Estimated by a model fitted to DFT

[ML-estimated r2SCAN+rVV10] Al(110) covered by NdMg2(110): interface separation energy = 2.06 J/m2
[ML-estimated r2SCAN+rVV10] AlF3(0001) covered by HfIr3(111) (remark: this method failed a lab check: work of separation): interface separation energy = 1.34 J/m2
[ML-estimated r2SCAN+rVV10] hexagonal C(0001) covered by VRh3(110): interface separation energy = 1.17 J/m2
[ML-estimated r2SCAN+rVV10] Ca(111) bonded to Ga2O3(0001) (corundum type) (remark: this method failed a lab check: a work of adhesion's change between two substrates): work of interfacial separation per unit area = 2.51 J/m2
[ML-estimated r2SCAN+rVV10] P-43n Ag3PO4(100) on Pnma SrHfO3(101): interface separation energy = 1.64 J/m2
[ML-estimated r2SCAN+rVV10] R-3m BaNiF6(11-20) on P42/mnm MgH2(100): interface separation energy = 1.22 J/m2
[ML-estimated r2SCAN+rVV10] CuS(0001) covered by MgPd(100): interface separation energy = 2.16 J/m2
[ML-estimated r2SCAN+rVV10] SiO2(101) (I-42d) covered by Mo3B2(110) (remark: this method failed a lab check: work of separation): interface separation energy = 2.83 J/m2
[ML-estimated r2SCAN+rVV10] ZrSe3(001) covered by MnGa(001) (remark: this method failed a lab check: work of separation): interface separation energy = 1.83 J/m2
[ML-estimated r2SCAN+rVV10] Im-3m K(110) on P42/nmc Nb4O5(201): interface separation energy = 0.69 J/m2
[ML-estimated r2SCAN+rVV10] hexagonal NbN(10-10) covered by YB6(111): interface separation energy = 1.94 J/m2
[ML-estimated r2SCAN+rVV10] PbTi3O7(101) covered by cubic GaN(110): interface separation energy = 0.82 J/m2